Estimates, from a fitted model

ML-estimated elastic constant C11 [GPa]
KInO₂: 202
Mn₃N: 254
Sb5.6Te1.4Mo3: 178
F₂ (space group P6₃/mmc): 6.7
Os0.96Ru0.04: 730
Er₀.₉₉Sn₀.₀₁: 83
Y₂Co₃H₁₂: 156
V₅Au₄: 244
Zr₀.₇₉Pt₀.₂₁: 160
BiN: 185
ZnIr: 313
Hg0.6Sr0.4Te: 64
SeF6: 8.9
Pt₀.₈₆Sb₀.₁₄: 275
Mg4.67Cu2.33: 98
CeNdRu2: 137
ReP (space group I4₁md): 448
Rb2AgBr3: 30.7
K₆NiS₄: 37.6
OTc₂ (space group P6₃/mmc): 446
CoAs₁.₉₂Bi₀.₀₈O₄: 71
Be₂W: 445
Ti₀.₇₂Ni₁.₂₈: 249
Ti₀.₉₄C₀.₀₆O₂: 288